Rough figures, taken from calculations and perturbed at random

carborundum (#186), migration of the S interstitial, 4H, q = 0 by approximate hybrid DFT (HSE06) → migration barrier within the (0 0 1) plane 1.36 eV
aluminum(III) oxide (#12), migration of the Br interstitial, θ-phase, q = +1 by approximate hybrid DFT (HSE06) → migration barrier along [0 1 0] 0.63 eV